Neural-network predictions (not calculations)

triclinic RbMn(VO4)2 (P-1) was studied in ML-r2SCAN+U, where its energy separation to the next conduction band of the same spin equals 0.89 eV. rhombohedral Ba3Y3U2V2S12 (R-3c) was studied in ML-r2SCAN+rVV10, where its energy separation to the next conduction band of the same spin equals 0.04 eV. Within ML-DFT (r2SCAN), Na4IrS5 (P-1) is found to have an energy separation to the next conduction band of the same spin of 0.02 eV. monoclinic CaInCu2F7 (C2/m) was studied in ML-DFT (r2SCAN), where its energy separation to the next conduction band of the same spin equals 1.37 eV. Within ML-DFT (r2SCAN), Rb7CaGd2B15O30 (R32) is found to have an energy separation to the next conduction band of the same spin of 0.49 eV. monoclinic SrCaY2Fe2F16 (C2/m) was studied in ML-r2SCAN+U+rVV10, where its energy separation to the next conduction band of the same spin equals 0.01 eV. Within ML-r2SCAN+rVV10, Fr2CuMnS4 (Fddd) is found to have an energy separation to the next conduction band of the same spin of 0.02 eV. rhombohedral Sn3ZnCeS6 (R-3c) was studied in ML-r2SCAN+rVV10, where its energy separation to the next conduction band of the same spin equals 0.00 eV. tetragonal Sr2CuO2IBr (I4mm) was studied in ML-r2SCAN+U, where its energy separation to the next conduction band of the same spin equals 3.71 eV. Within ML-DFT (r2SCAN), orthorhombic SrTiVO4(OH) (P212121) is found to have an energy separation to the next conduction band of the same spin of 0.01 eV. Within ML-r2SCAN+U, SrNa2CrO4 (Fmm2) is found to have an energy separation to the next conduction band of the same spin of 0.14 eV. MnNb3(PO4)6 (P1) was studied in ML-r2SCAN+U, where its energy separation to the next conduction band of the same spin equals 0.76 eV. monoclinic GdScSn2O7 (C2) was studied in ML-DFT (r2SCAN), where its energy separation to the next conduction band of the same spin equals 1.27 eV. rhombohedral MgV(CO3)2 (R-3) was studied in ML-r2SCAN+U, where its energy separation to the next conduction band of the same spin equals 0.15 eV. orthorhombic CuLa4CoO8 (Cmmm) was studied in ML-r2SCAN+U, where its energy separation to the next conduction band of the same spin equals 1.63 eV. Within ML-r2SCAN+U, monoclinic Sr2SiBi2MoO12 (C2/c) is found to have an energy separation to the next conduction band of the same spin of 0.11 eV. rhombohedral NpMnCl6 (R-3) was studied in ML-r2SCAN+rVV10, where its energy separation to the next conduction band of the same spin equals 0.03 eV. Within ML-r2SCAN+U+rVV10, monoclinic NaLi2U3Br3Cl12 (Pm) is found to have an energy separation to the next conduction band of the same spin of 0.02 eV. Within ML-DFT (r2SCAN), triclinic TiAlCr3In2S9 (P-1) is found to have an energy separation to the next conduction band of the same spin of 0.09 eV. tetragonal Na5Co2Te4Br (I4mm) was studied in ML-DFT (r2SCAN), where its energy separation to the next conduction band of the same spin equals 0.03 eV. Na3BaRuN3 (R-3) was studied in ML-DFT (r2SCAN), where its energy separation to the next conduction band of the same spin equals 0.02 eV. RbCs2GdTa2O8 (P-3m1) was studied in ML-DFT (r2SCAN), where its energy separation to the next conduction band of the same spin equals 0.10 eV. Within ML-r2SCAN+U, Rb2CsVF6 (R-3m) is found to have an energy separation to the next conduction band of the same spin of 1.88 eV. Within ML-r2SCAN+rVV10, monoclinic Rb2Li2PuSe4 (C2/c) is found to have an energy separation to the next conduction band of the same spin of 0.03 eV.